A fitted model's guesses.

We ran ML-r2SCAN+U on the (01-12) Ba₂Lu₂NiTe₂O₁₂ surface (R-3) (from the bulk band edges) and found that its IP is 5.7 eV.
When the (101) AlPS₃ surface (Pnma) (from the bulk band edges) is calculated with ML-HSE06, the IP is 6.3 eV.
We ran ML-HSE06 on the (010) C₂H₈NO₅P surface (P2₁/c) (from the bulk band edges) and found that its IP is 7.8 eV.
We ran ML-HSE06 on the (0001) Mg₂PbAs₂ surface (P6₃/mmc) (from the bulk band edges) and found that its IP is 3.7 eV.
We ran ML-HSE06 on the (010) Pd(CO₃)₂ surface (P2₁/c) (from the bulk band edges) and found that its IP is 9.6 eV.
When the (111) Dy₃ScZnCu₂SnS₁₀ surface (Ia-3) (from the bulk band edges) is calculated with ML-r2SCAN (remark: 4f levels left out), the IP is 5.6 eV.
We ran ML-HSE06 on a (110) slab of CuGa₂O₄ (copper(II) gallate) (Imma) (from the bulk band edges) and found that its IP is 7.0 eV.
When the (001) NdZnNO surface (P4/nmm) (from the bulk band edges) is calculated with ML-HSE06 (remark: 4f levels left out), the IP is 4.5 eV.
When the (010) MgBO₂F surface (Pca2₁) (from the bulk band edges) is calculated with ML-HSE06, the IP is 8.7 eV.
When the (101) surface of KIn3CrMo11S12 (P1) (from the bulk band edges) is calculated with ML-HSE06, the IP is 4.7 eV.
When the (10-11) surface of GdGe26Si26P (R3m) (from the bulk band edges) is calculated with ML-r2SCAN+rVV10, the IP is 4.8 eV.
When the (114) surface of GdVO4 (I41/amd) (from the bulk band edges) is calculated with ML-r2SCAN, the IP is 7.8 eV.
When the (100) surface of C6H8ClCuN2 (C2/c) (from the bulk band edges) is calculated with ML-r2SCAN+rVV10, the IP is 4.1 eV.
When the (001) Ba₂Cu₂FeO₂S₂ surface (I4/mmm) (from the bulk band edges) is calculated with ML-HSE06, the IP is 5.2 eV.
We ran ML-HSE06 on the (101) surface of BeGeAs2 (I-42d) (from the bulk band edges) and found that its IP is 4.9 eV.
We ran ML-r2SCAN+rVV10 on the (011) Sr₃In₄Ga₁₂Sb₃As₁₅ surface (Cmce) (from the bulk band edges) and found that its IP is 4.5 eV.
We ran ML-r2SCAN on the (001) surface of SrCrO4 (I41/amd) (from the bulk band edges) and found that its IP is 7.6 eV.
When the (010) surface of K4MoRu2Br11Cl (P-1) (from the bulk band edges) is calculated with ML-r2SCAN+U+rVV10, the IP is 5.2 eV.
When the (11-23) NASICON-type NaSn₂(PO₄)₃ surface (R-3c) (from the bulk band edges) is calculated with ML-r2SCAN, the IP is 7.9 eV.
We ran ML-r2SCAN on the (001) surface of Mg4GeN4 (P-1) (from the bulk band edges) and found that its IP is 4.4 eV.
When a (110) slab of BiPO₄ (bismuth phosphate) (I4₁/a) (from the bulk band edges) is calculated with ML-HSE06, the IP is 8.1 eV.
We ran ML-r2SCAN+rVV10 on the (10-1) K₃Tl₂Sb₅Br₂₀ surface (C2/c) (from the bulk band edges) and found that its IP is 6.4 eV.
We ran ML-HSE06 on the (211) surface of La2OsO5 (I4/m) (from the bulk band edges) and found that its IP is 5.4 eV.
When the (110) Sc₆RuBr₁₀ surface (P-1) (from the bulk band edges) is calculated with ML-HSE06, the IP is 4.5 eV.